Estimated by a model fitted to DFT

Pm-3m SrMnO3(111) on Immm CsS(010) was studied in ML-r2SCAN+rVV10, where its interfacial work of separation equals 1 J m⁻².
cubic V3Si(110) on orthorhombic PdGe(101) was studied in ML-r2SCAN+rVV10, where its interfacial work of separation equals 4.1 J m⁻².
Within ML-r2SCAN+rVV10, cubic Nb3Au(100) on tetragonal FePt(001) is found to have an interfacial work of separation of 5.1 J m⁻².
monoclinic Ni3Sn4(100) on trigonal CaZn2As2(10-11) was studied in ML-r2SCAN+rVV10 (remark: this method failed a lab check: work of separation), where its interfacial work of separation equals 1.5 J m⁻².